Learned estimates of DFT results for materials that may not exist.

ML-r2SCAN+rVV10 run on C4H11NO2 (P21/c) finished: electron effective mass = 2.08 m0
ML-HSE06 with spin-orbit coupling where it matters, over all directions run on Ca15 In10 N8 P12 (Pnnm, No. 58), carriers: electrons finished: electron effective mass = 0.263 m0
ML-r2SCAN+rVV10 run on La1 Rb1 S1 Se1 (R-3m, No. 166) finished: electron effective mass = 0.73 m0
ML-r2SCAN+rVV10 run on Cl6 K1 Li1 Zn2 (C2/c, No. 15) finished: electron effective mass = 0.49 m0